- rhombohedral In4Te3Se (R3), neutral indium vacancy defect (Vac_{In}), at the In-rich extreme: ML-DFT-HSE06 formation energy 1.34 eV
- NaCl(100) with a CrSb(10-10) overlayer, lattice match 2: ML-r2SCAN+rVV10 with HSE06 band edges (remark: this method failed a lab check) electron barrier 3.71 eV
- trigonal SnAlPO6 (P312): ML-HSE06, on the structure from r2SCAN+rVV10 electronic permittivity in HSE06 3.51
- amorphous Al47Si32Hf18Nb3 oxide: ML-r2SCAN+rVV10 (remark: a learned potential made the glass) density 4.14 g/cm³